Estimates for ideal, clean interfaces

At the ML-predicted r2SCAN+rVV10 level, YGa<sub>2</sub>(10-11) on top of RbTmO<sub>2</sub>(10-11) (remark: this method failed a lab check: work of separation) shows a separation work of 0.73 J m⁻².
According to ML-predicted r2SCAN+rVV10, P63/mmc PtSb(10-10) on P63/mmc CuS(0001) has a separation work of 0.93 J m⁻².
At the ML-predicted r2SCAN+rVV10 level, Sr<sub>2</sub>Nb<sub>5</sub>O<sub>9</sub>(001) on top of Pb<sub>2</sub>OClF(010) (remark: this method failed a lab check: work of separation) shows a separation work of 0.8 J m⁻².
At the ML-predicted r2SCAN+rVV10 level, CuAl(10-1) on top of Nb<sub>3</sub>B<sub>2</sub>(100) shows a separation work of 3.76 J m⁻².
At the ML-predicted r2SCAN+rVV10 level, Nb(111) on top of MnTiO<sub>3</sub>(0001) (remark: this method failed a lab check: work of separation) shows a separation work of 2.49 J m⁻².
According to ML-predicted r2SCAN+rVV10, KF(100) on top of RuS<sub>2</sub>(100) has a separation work of 0.4 J m⁻².
According to ML-predicted r2SCAN+rVV10, I4/mcm W5Si3(101) on Fd-3m YRh2(111) has a separation work of 4.02 J m⁻².
According to ML-predicted r2SCAN+rVV10, R-3m Th3N4(01-15) on Fm-3m YN(100) has a separation work of 0.76 J m⁻².
At the ML-predicted r2SCAN+rVV10 level, a Sc(0001) coating on YPO<sub>4</sub>(100) (remark: this method failed a lab check: a work of adhesion's change between two substrates) shows an ideal work of separation (W<sub>sep</sub>) of 1.46 J m⁻².
At the ML-predicted r2SCAN+rVV10 level, P213 CoSi(100) on P4/mmm CoPt(001) shows a separation work of 3.85 J m⁻².
At the ML-predicted r2SCAN+rVV10 level, NiSi<sub>2</sub>(110) on top of Fe(110) shows a separation work of 4.13 J m⁻².
At the ML-predicted r2SCAN+rVV10 level, SrF<sub>2</sub>(111) on top of cubic HfO<sub>2</sub>(110) shows a separation work of 1.33 J m⁻².
At the ML-predicted r2SCAN+rVV10 level, NbRh<sub>3</sub>(100) on top of monoclinic Ga<sub>2</sub>O<sub>3</sub>(100) (remark: this method failed a lab check: work of separation) shows a separation work of 1.38 J m⁻².
At the ML-predicted r2SCAN+rVV10 level, Fm-3m LaTe(100) on I4/mcm Ta2B(101) shows a separation work of 2.17 J m⁻².
According to ML-predicted r2SCAN+rVV10, Fm-3m CoSi2(111) on I-42d CuGaSe2(101) (remark: this method failed a lab check: work of separation) has a separation work of 1.32 J m⁻².
According to ML-predicted r2SCAN+rVV10, Ta(110) on top of Te<sub>2</sub>O<sub>5</sub>(001) (remark: this method failed a lab check: work of separation) has a separation work of 3.73 J m⁻².
At the ML-predicted r2SCAN+rVV10 level, PtSe<sub>2</sub>(0001) on top of SrZn<sub>2</sub>As<sub>2</sub>(0001) (remark: this method failed a lab check: work of separation) shows a separation work of 0.44 J m⁻².
At the ML-predicted r2SCAN+rVV10 level, Ta<sub>2</sub>AlC(0001) on top of Ru(10-10) shows a separation work of 6.4 J m⁻².
According to ML-predicted r2SCAN+rVV10, cubic GaN(110) on top of Ba<sub>2</sub>ZnAs<sub>2</sub>(010) has a separation work of 0.87 J m⁻².
According to ML-predicted r2SCAN+rVV10, Ir(100) on top of Al(110) has a separation work of 6.19 J m⁻².
According to ML-predicted r2SCAN+rVV10, P42/mnm TiO2(110) on P63/mmc InGaO3(0001) has a separation work of 0.63 J m⁻².
At the ML-predicted r2SCAN+rVV10 level, V<sub>2</sub>AlC(0001) on top of LaBi(100) shows a separation work of 2.28 J m⁻².
At the ML-predicted r2SCAN+rVV10 level, Nb(100) on top of Fe<sub>3</sub>Al(110) shows a separation work of 3.95 J m⁻².
According to ML-predicted r2SCAN+rVV10, I4/mmm Sr2ZnN2(001) on Fm-3m Rb2S(111) has a separation work of 0.33 J m⁻².